Properties predicted by machine learning (not first-principles results)

When La8PdRhIr2 (space group P2/m) is calculated with ML-r2SCAN, the plasma energy ħω_p is 2.47 eV.